ML-r²SCAN+rVV10 gives Cs2Hg3Si2S8 in C2, no. 5 a m_e* of 0.45 m0.
ML-r²SCAN+rVV10 gives C4H8ClNO2S in P2_1/c, no. 14 a m_e* of 5.5 m0.